Estimates, from a fitted model

Columns: ML-estimated band gap E_g [electron-volts]; ML-estimated formation enthalpy [eV/atom]; ML-estimated Debye temperature [K]; ML-estimated polycrystalline bulk modulus [gigapascals]
aluminum indium phosphide Al0.42In0.58P: 2.29, -0.51, 360, 77
aluminum cesium gallium iodide Al0.9CsGa0.1I3: 3.18, -1.19, 99, 10.1
CsIN2Cl2 (Pca21, No. 29): 2.82, -0.61, 110, 9.4
Ba3Er2(AsS4)4: 2.47, -1.16, 230, 31.7
RbCeTe0.85Pd0.15Se: 1.90, -1.77, 170, 30.6
DySbSe4: 1.01, -0.96, 190, 45.9
cadmium indium silver sulfide CdInAgS3: 2.03, -0.60, 200, 55
Li4SeO5: 4.72, -1.87, 550, 68
sodium chromium sulfide Na2Cr3S10: 1.29, -0.79, 310, 40.2
lithium tantalum niobium sulfide LiTa0.97Nb0.03S3: 1.13, -1.20, 280, 48.3
cerium neodymium oxide Ce0.84Nd0.16O1.925: 3.16, -3.79, 440, 192
CsAl3CdO6: 4.82, -2.85, 410, 87
strontium calcium magnesium nitride Sr0.75Ca0.25Mg2N2: 2.89, -0.93, 560, 98
HgSeBr: 2.23, -0.38, 120, 20.4
Cr2GeS4: 1.02, -0.72, 360, 65
Dy0.8Pr0.2OBr: 5.00, -3.27, 240, 52